Rough figures, taken from calculations and perturbed at random

approximate HSE06 gives Al on Hf's site next to Ti on Hf's site in monoclinic HfO2 [P21/c] (remark: the host may rearrange around Al_Hf–Ti_Hf(+1)) a E(+1/0) − E_VBM of 0.88 eV.

approximate HSE06 gives a P_C substitution in diamond a transition level above valence band (+1/0) of 4.97 eV.

approximate HSE06 gives a single La vacancy as a nearest neighbour of Ge occupying one La site in hexagonal La2O3 (remark: the host may rearrange around Ge_La–v_La(0); Ge_La–v_La can rearrange into a lower defect) a 0/-2 thermodynamic level (from VBM) of 1.09 eV.

approximate HSE06 predicts that magnesium at a scandium site next to silicon in place of one scandium atom in bixbyite Sc2O3 has a 0/-2 ionization level above the VBM of 4.67 eV.